Estimated by a model fitted to DFT

Fdd2 PdF4(100) on Fm-3m SrCl2(111) by ML-r2SCAN+rVV10 → work of separation 1 J/m²
P63/mmc GaS(0001) grown on P63/mmc LiO(0001) by ML-r2SCAN+rVV10 → work of separation 0.4 J/m²
P63mc GaN(10-10) grown on Cmcm CsCuO(100) by ML-r2SCAN+rVV10 → work of separation 1 J/m²
P4/mmm FePt(101) grown on Pm-3m HoTl(110) by ML-r2SCAN+rVV10 → work of separation 3.1 J/m²
Pm-3n V3Sb(110) grown on F-43m CdS(110) by ML-r2SCAN+rVV10 (remark: this method failed a lab check: work of separation) → work of separation 2.8 J/m²
C2/m PaOBr3(10-1) grown on Fm-3m TbN(100) by ML-r2SCAN+rVV10 → work of separation 0.4 J/m²
I4/mmm Gd2BiO2(001) grown on Pm-3m YbIn(111) by ML-r2SCAN+rVV10 → work of separation 1.7 J/m²
Rh(001) on TiSi2(010) (C54 structure) by ML-r2SCAN+rVV10 (remark: this method has passed no lab check, and failed one on pairs that react) → work of separation 5.3 J/m²
Fd-3m NdMg2(100) on Fm-3m HfN(100) by ML-r2SCAN+rVV10 → work of separation 1.9 J/m²
P63/mmc Hf(10-10) grown on Im-3m Cr(100) by ML-r2SCAN+rVV10 → work of separation 3.2 J/m²
P6/mmm YCu5(11-21) on Pnma BaCu2Se2(001) by ML-r2SCAN+rVV10 (remark: this method failed a lab check: work of separation) → work of separation 2.6 J/m²
Pm-3m Cu3Au(100) on Fm-3m HfC(100) by ML-r2SCAN+rVV10 → work of separation 2.6 J/m²
Im-3m Fe(110) grown on Pm-3m VRh3(110) by ML-r2SCAN+rVV10 → work of separation 4.8 J/m²
P63/mcm Hf5Al3N(10-10) grown on Pn-3m Ag2O(110) by ML-r2SCAN+rVV10 (remark: this method failed a lab check: work of separation) → work of separation 4.9 J/m²
Cmcm ZrGe2(010) grown on Fddd Ag2SO4(011) by ML-r2SCAN+rVV10 (remark: this method failed a lab check: work of separation) → work of separation 1.7 J/m²
I4/mmm MoSi2(001) grown on P63/mmc Hf3Al3C5(0001) by ML-r2SCAN+rVV10 → work of separation 2.9 J/m²
P4/mbm Hf3Si2(100) grown on Pm-3m NdZn(110) by ML-r2SCAN+rVV10 → work of separation 2.7 J/m²
P63/mmc Ti3Al(10-10) on Fm-3m Ac(111) by ML-r2SCAN+rVV10 → work of separation 2.4 J/m²
R-3m Ti8C5(0001) on Pnma LaGaO3(110) by ML-r2SCAN+rVV10 (remark: this method failed a lab check: work of separation) → work of separation 3 J/m²
F-43m ScAuSn(110) grown on F-43m BP(110) by ML-r2SCAN+rVV10 → work of separation 1.9 J/m²
P4/nmm TaMoN(001) on I4/m Nb5Se4(110) by ML-r2SCAN+rVV10 → work of separation 1.2 J/m²
R-3m HgIn(01-12) grown on P-3m1 SrMg2Bi2(10-11) by ML-r2SCAN+rVV10 (remark: this method failed a lab check: work of separation) → work of separation 0.7 J/m²
I4/mmm Pt2Si(112) grown on Pmmn Cu3Ge(100) by ML-r2SCAN+rVV10 → work of separation 2.6 J/m²
C2/c Ta2O5(100) grown on Pnna SnWO4(010) by ML-r2SCAN+rVV10 → work of separation 0.8 J/m²